These calculated values have been blurred a little, so none is exact.

The approximate r2SCAN+rVV10 with HSE06 band edges value of the conduction band offset Ec(AlP) − Ec(AlInN2) for F-43m AlP(110) on Pmc21 AlInN2(100) [wurtzite (11-20)] is about 0.80 eV.
Modelling C solute in hcp Co at 500 K with approximate r2SCAN meta-GGA, one finds that the E_seg at the most stable site is about -0.28 eV.
Method: approximate HSE06 hybrid DFT; property: metastable (-/2-) CTL above the VBM; structure: V(O)-V(O) in zircon (ZrSiO4); value: 5.55 eV.
Turning to Sb substituting for N at the Al0.25Ga0.75N/GaN(0001) heterointerface (0.71×10¹⁴ per cm²), the approximate r2SCAN meta-GGA segregation energy E_seg from the Al0.25Ga0.75N interior amounts to about -0.4 eV.
When F(i)-Ca(Zr) in monoclinic ZrO2 (P21/c) (remark: Ca_Zr–F_i(-1) can rearrange into a lower defect; the host may rearrange around Ca_Zr–F_i(-1); Ca_Zr–F_i can rearrange into a lower defect) is treated with approximate PBE0, the (-/3-) CTL above the VBM is about 2.78 eV.
Modelling S-vacancy-assisted migration of S-site N in bulk 2H-WS2 (charge state -1) with approximate r2SCAN meta-GGA, one finds that the maximum E_saddle among steps that move the dopant is about 3.52 eV.
If approximate HSE06 hybrid DFT is used for Ga on As's site next to interstitial Li in zinc-blende GaAs (F-43m), the resulting (0/-) CTL above the VBM is about 0.48 eV.
The short answer is that the approximate HSE06 hybrid DFT metastable (+/0) CTL below the CBM for Ge(La)-F(O) in A-type La2O3 is 2.87 eV.
According to approximate PBE0, the Eb for Nb(Hf)⁺ + Sn(Hf)⁰ → (Nb(Hf)-Sn(Hf))⁺ (isolated defects minus complex) for Sn(Hf)-Nb(Hf) in baddeleyite-type HfO2 equals -0.2 eV.
